# A fitted model's guesses for known or invented materials (not calculations)

Crystal; Space group; Functional; Remark; Result
MgPtCl6; P-31c; ML-r²SCAN; without LO-TO splitting; highest Γ-point phonon frequency 376 cm-1
YTiGa2; Amm2; ML-r²SCAN; -; predicted band gap E_g 0.00 eV
ordered Zr0.5Ti0.5N; R-3m; ML-r²SCAN; -; bulk resistivity at room temperature 20.6 μΩ·cm
SrHfO3/K0.5Na0.5SbO3 heterojunction (substrate: LaScO3(001)); -; an ML model of a dielectric-dependent hybrid+SOC; this method failed a lab check; valence band step from K0.5Na0.5SbO3 to SrHfO3 -0.08 eV
AlGaSb (Al fraction 0.875)/Al0.125Ga0.875As0.1875Sb0.8125 heterojunction (substrate: In0.375Al0.625As(001)); -; ML-HSE06+SOC; this method failed a lab check; valence band step from Al0.125Ga0.875As0.1875Sb0.8125 to Al0.875Ga0.125Sb -0.18 eV
ScTaC; Pmmn; ML-r2SCAN+rVV10; -; predicted band gap E_g 0.00 eV
FrKP2O2F4; I-4m2; ML-r²SCAN; without LO-TO splitting; highest Γ-point phonon frequency 1076 cm-1
crystalline Ag3PbN4 on amorphous HfO2 with 7 O/nm² between them; -; ML-r²SCAN; "a learned potential made the glass; this method failed a lab check"; EWF 5.23 eV